Calculated results with some random noise added

approximate HSE06 predicts that Ru migration by the interstitial mechanism in CaF2 (Fm-3m) (fluorite-type, charge +1, unpaired electrons: 3) (remark: 1 of the search's elastic bands or relaxations gave no result, which could hide a lower path; r2SCAN's barrier changed by -0.36 eV from the smaller supercell to the larger, so it may not be converged in the cell's size) has a migration barrier (in all three dimensions) of 2.77 eV. approximate r²SCAN gives B migration by the vacancy mechanism in SiC (F-43m) (3C, on Si's site, paired with a vacancy of Si, charge 0, unpaired electrons: 1) a migration barrier (in all three dimensions) of 7.35 eV.